Rough figures, taken from calculations and perturbed at random

According to approximate HSE06, C on O's site next to interstitial H in HfZrO4 (Pc) (an ordered alloy) has a trap level Et − Ev (+1/-1) of 2.93 eV.

According to approximate HSE06, Ge at the Zr position (GeZr) in monoclinic ZrO2 has a trap level Et − Ev (+1/0) of 1.21 eV.